## Cu2SiO4 (Pnma, #62), (011) facet
ML-r²SCAN results
ionization potential: 6.32 eV

## Sm2O2(O2) (C2/m)
ML-r²SCAN results
r2SCAN-calculated ε_inf: 4.05

## amorphous Ga66Sc34 oxide
ML-r2SCAN+rVV10 results
remark: a learned potential made the glass
Young's modulus (Y): 119 GPa

## Ba2CaTe3 (P-3m1), F on Te's site
ML-r2SCAN+rVV10 with HSE06 band edges results
remark: further charges may be stable
(+1/0) CTL above the VBM: 2.14 eV

## Sc6GeTe3Se2 (C2/m), (010) surface
ML-r²SCAN results
surface energy: 0.61 J m⁻²

## single-layer PtSe2/Cd (10-10) interface
ML-r2SCAN+rVV10 results
unrelaxed separation energy per unit area: 0.50 J m⁻²

## RuV gate on a-HfSiO4
ML-r²SCAN results
remark: a learned potential made the glass
unrelaxed interfacial separation energy per unit area: 1.71 J m⁻²

## SrZnAsF (P4/nmm, #129), Co_{Zn}
ML-r2SCAN with HSE06 band edges results
remark: further charges may be stable
(0/-1) CTL above the VBM: 0.81 eV

## Tb5BiTe5 (P-31m, #162)
ML-r²SCAN results
electrical resistivity at 300 K: 38.9 uOhm cm

## Y5Pd2Te2 (Cmce, #64)
ML-r²SCAN results
shear elastic modulus: 23.3 GPa

## SrZr0.25Ti0.75O3/Sr0.5Pb0.5Sn0.75Ge0.25O3 interface, (001) orientation, at the in-plane lattice constant of SrTiO3
an ML model of a dielectric-dependent hybrid + spin-orbit coupling results
remark: this method failed a lab check
conduction band offset of Sr0.5Pb0.5Sn0.75Ge0.25O3 with respect to SrZr0.25Ti0.75O3: -0.19 eV

## PdCoO2 (01-12)/RbLaSe2 (10-14)
ML-r2SCAN+rVV10 with HSE06 band edges results
remark: this method failed a lab check
n-type barrier height: 1.58 eV

## a-Ge37S33Sb25Si5
ML-r2SCAN+rVV10 results
remark: a learned potential made the glass
Young's modulus (Y): 36.8 GPa

## amorphous As94Sr6 oxide
ML-r²SCAN results
remark: a learned potential made the glass
formation energy E_f: -1.83 eV/atom

## Sr3BiN (P6_3/mmc, #194), (10-13) facet
ML-r²SCAN results
ionization potential: 2.68 eV

## Rh4CoBi2P (I4/mcm, #140), (321) facet
ML-r²SCAN results
surface energy: 1.02 J m⁻²

## Lu6Ge4O17 (P2/c), F on O's site, in the growth that favours it most
ML-r2SCAN with HSE06 band edges results
remark: further charges may be stable
formation energy ΔEf with the Fermi level at the center of the bandgap: 0.35 eV

## Pt2Ge (11-21)/CaP (10-10) interface
ML-r2SCAN+rVV10 results
remark: this method failed a lab check
interfacial work of separation: 2.30 J m⁻²

## GaSe2 (P1, #1), N_{Se}, at the chemical potential limit most favorable to the defect
ML-r2SCAN+rVV10 with HSE06 band edges results
remark: further charges may be stable
formation energy ΔEf with the Fermi level at the center of the bandgap: 2.54 eV

## Sr2NiTeO6 (C2/m, #12)
ML-HSE06 results
predicted energy gap: 3.89 eV

## amorphous Tm0.8Ta0.2O1.7 on Ga2AsP
ML-r2SCAN with hybrid band edges results
remark: a learned potential made the glass; this method failed a lab check; 4f levels left out
conduction-edge offset (Tm0.8Ta0.2O1.7 relative to Ga2AsP): 1.57 eV

## Ni2Sb3 (R-3c), (11-20) surface
ML-r²SCAN results
work function Φ: 4.59 eV

## SrBa2CdO4 (R-3m), (0001) surface
ML-r²SCAN results
ionization potential: 4.00 eV

## Ba2SeF2 (I4/mmm, #139)
ML-r2SCAN and r2SCAN+rVV10 results
static dielectric constant: 11.0